Q: What does ML-r2SCAN+rVV10 shifted to the HSE06 gap give for Cr₂TlPSe₁₀ (Pc, #7)?
A: The birefringence at a wavelength of 589 nm is 0.44.

Task: estimate the ML-r2SCAN meta-GGA result for GeCoNiGa (I4/mmm).
Answer: interband imaginary permittivity ε″ at 1 eV 22.5

Q: What does ML-r2SCAN+rVV10 give for Bi2Ge2S5 (Pnma)?
A: The magnetic moment is 0.000 μ_B/atom.

Q: What does ML-r2SCAN meta-GGA give for CuIrN4 (Cmmm)?
A: The density of states at the Fermi energy is 0.239 per eV per atom.

Q: What does ML-r2SCAN+rVV10 shifted to the HSE06 gap give for C8H8Cl2SnN4S2 (C2/c)?
A: The direct optical absorption coefficient α at λ = 589 nm is 0.0 per μm.

Task: estimate the ML-r2SCAN meta-GGA result for AuIrV₂Mg₁₁Sr (P4mm, #99).
Answer: lowest principal unscreened plasma frequency 1.97 eV

Task: estimate the ML-r2SCAN+rVV10 result for In₁₇Sb₂Te₄As₁₆ (F4̄3m, #216).
Answer: elastic stiffness C11 72 GPa

Task: estimate the ML-r2SCAN meta-GGA result for ZnPtLaGe₂ (I4̄m2, #119).
Answer: ħω_p,min 3.88 eV